These calculated values have been blurred a little, so none is exact

C on O's site next to a vacancy of O in α-Al2O3 (space group R-3c) was studied in approximate DFT-HSE06, where its binding energy for E_F = E_v + E_g/2 (positive = bound) equals 1.47 eV. A defect pair of a Ti substitutional on Hf and the N interstitial in m-HfO2 was studied in approximate DFT-HSE06 (remark: Ti_Hf–N_i(+5) may not be converged; Ti_Hf–N_i can rearrange into a lower defect; N_i can rearrange into a lower defect), where its binding energy for Fermi level at the host's own trapped hole's level (positive = bound) equals 1.1 eV. Within approximate DFT-HSE06, a defect pair of a Se substitutional and the F interstitial in Si is found to have a binding energy for neutral defects (positive = bound) of 1.78 eV. Within approximate DFT-HSE06, a defect pair of a C substitutional on O and a Zr substitutional on Ga in monoclinic Ga2O3 (remark: C_O–Zr_Ga(+4) has rearranged away from the named sites; C_O–Zr_Ga(+4) may not be converged) is found to have a binding energy for C_O^••• + Zr_Ga^• → (C_O-Zr_Ga)^•••• (positive = bound) of -0.78 eV. Within approximate DFT-HSE06, N on C's site next to O on C's site in 3C-SiC (space group F-43m) is found to have a binding energy for N_C^• + O_C^• → (N_C-O_C)^•• (positive = bound) of -0.28 eV.